| formula | space group | theory | mean imaginary part of the interband dielectric function from 800 to 2500 nm |
|---|---|---|---|
| Y2Ru2Al | Immm | ML-r2SCAN | 33.5 |
| Y2Ni2Sn6HgPt3 | Pm-3m | ML-r2SCAN | 34.5 |
| Ir2Zn | P-3m1 | ML-r2SCAN | 48.5 |
| MoTa3W4 | P4/mmm, tetragonal | ML-r2SCAN | 30.4 |
| As3Gd3Ni2Ru | P-62m, hexagonal | ML-r2SCAN | 20.0 |
| BaLaCu2O6 | R32 | ML-r2SCAN+U | 9.0 |
| YZn3 | R-3m, rhombohedral | ML-r2SCAN | 45.6 |
| MnSn4 | I4/m, tetragonal | ML-r2SCAN | 70.2 |
| AgAl3Cu9Sc3Zr3 | F-43m, cubic | ML-r2SCAN | 44.2 |
| AsCoMg2 | Fm-3m, cubic | ML-r2SCAN | 19.6 |
| AgMg2Rh | P4/mmm, tetragonal | ML-r2SCAN | 34.1 |
| CrMn4Nb | Pmmn, orthorhombic | ML-r2SCAN | 41.4 |